Predictions of a model fitted to DFT for materials that may not exist:

[ML-r2SCAN+rVV10] amorphous Ge30As18In7Te45 (remark: a learned potential made the glass): Young's modulus = 27.5 GPa
[ML-r2SCAN+rVV10] non-crystalline 41.8In2O3–34ZrO2–24.1WO3 (mol%) (remark: a learned potential made the glass): Young's modulus = 98 GPa
[ML-r2SCAN] a-Pb63Ta16Si21 (remark: a learned potential made the glass; the modulus is about 15% above a fully relaxed glass's): Young's modulus = 39.0 GPa
[ML-r2SCAN+rVV10] non-crystalline As23Si30Se47 (remark: a learned potential made the glass): Young's modulus = 18.7 GPa
[ML-r2SCAN+rVV10] amorphous Pb51Nb32Ge17 oxide (remark: a learned potential made the glass): Young's modulus = 41.2 GPa
[ML-r2SCAN+rVV10] non-crystalline B40C45Si7O8 (mass density 2.273 g cm⁻³) (remark: a learned potential made the glass): Young's modulus = 222 GPa
[ML-r2SCAN+rVV10] non-crystalline H38C36B26 (mass density 2.134 g cm⁻³) (remark: a learned potential made the glass): Young's modulus = 233 GPa
[ML-r2SCAN] a-Fe52P20Co20W8 (remark: a learned potential made the glass; the modulus is about 15% above a fully relaxed glass's): Young's modulus = 158 GPa
[ML-r2SCAN] a-Co53Ti29B9Si9 (remark: a learned potential made the glass; the modulus is about 15% above a fully relaxed glass's): Young's modulus = 165 GPa
[ML-r2SCAN+rVV10] non-crystalline 78Al2O3–17P2O5–5La2O3 (mol%) (remark: a learned potential made the glass): Young's modulus = 119 GPa
[ML-r2SCAN+rVV10] non-crystalline 60.9ZrO2–30.4SiO2–8.7Nb2O5 (mol%) (remark: a learned potential made the glass): Young's modulus = 101 GPa
[ML-r2SCAN+rVV10] amorphous Si57Al22Ba21 oxynitride with 32% N (remark: a learned potential made the glass): Young's modulus = 93 GPa
[ML-r2SCAN+rVV10] non-crystalline 78SrO–15.9Ga2O3–6.1Al2O3 (mol%) (remark: a learned potential made the glass): Young's modulus = 64 GPa
[ML-r2SCAN+rVV10] amorphous Al72Si21Hf7 oxynitride with 26% N (remark: a learned potential made the glass): Young's modulus = 166 GPa
[ML-r2SCAN+rVV10] non-crystalline 43.8SrO–37.9SnO2–18.3Bi2O3 (mol%) (remark: a learned potential made the glass): Young's modulus = 59 GPa
[ML-r2SCAN+rVV10] non-crystalline Ge19Sn15As8Se58 (remark: a learned potential made the glass): Young's modulus = 20.7 GPa
[ML-r2SCAN+rVV10] amorphous Co61Al39 oxide (remark: a learned potential made the glass): Young's modulus = 130 GPa
[ML-r2SCAN+rVV10] amorphous Ga38In38Hf24 oxide (remark: a learned potential made the glass): Young's modulus = 117 GPa
[ML-r2SCAN] a-Zr67Mo23Ni10 (remark: a learned potential made the glass; the modulus is about 15% above a fully relaxed glass's): Young's modulus = 76 GPa
[ML-r2SCAN] a-Mo89W11 (remark: a learned potential made the glass; the modulus is about 15% above a fully relaxed glass's): Young's modulus = 176 GPa
[ML-r2SCAN] amorphous Fe80P10Hf10 (remark: a learned potential made the glass; the modulus is about 15% above a fully relaxed glass's): Young's modulus = 139 GPa
[ML-r2SCAN+rVV10] amorphous Si67W26Zr7 oxide (remark: a learned potential made the glass): Young's modulus = 50.4 GPa
[ML-r2SCAN+rVV10] amorphous Si42B37Y21 oxide (remark: a learned potential made the glass): Young's modulus = 63 GPa
[ML-r2SCAN+rVV10] non-crystalline 83HfO2–11MgO–6GeO2 (mol%) (remark: a learned potential made the glass): Young's modulus = 145 GPa
[ML-r2SCAN+rVV10] non-crystalline 53.8Al2O3–35.4TiO2–10.8HfO2 (mol%) (remark: a learned potential made the glass): Young's modulus = 154 GPa
[ML-r2SCAN+rVV10] non-crystalline Si48H42N10 (mass density 1.890 g cm⁻³) (remark: a learned potential made the glass): Young's modulus = 56 GPa
[ML-r2SCAN+rVV10] non-crystalline Al3Te80Se17 (remark: a learned potential made the glass): Young's modulus = 18.5 GPa
[ML-r2SCAN+rVV10] non-crystalline Ga13Sb7Te72Se8 (remark: a learned potential made the glass): Young's modulus = 21.3 GPa
[ML-r2SCAN+rVV10] amorphous Ni52Mg42Zr6 oxynitride with 63% N (remark: a learned potential made the glass): Young's modulus = 116 GPa
[ML-r2SCAN+rVV10] non-crystalline 69.3SiO2–29.4B2O3–1.3P2O5 (mol%) (remark: a learned potential made the glass): Young's modulus = 41.5 GPa
[ML-r2SCAN+rVV10] non-crystalline Ag48Si7Te45 (remark: a learned potential made the glass): Young's modulus = 34.6 GPa
[ML-r2SCAN+rVV10] amorphous Si73Mg22Al5 oxide (remark: a learned potential made the glass): Young's modulus = 76 GPa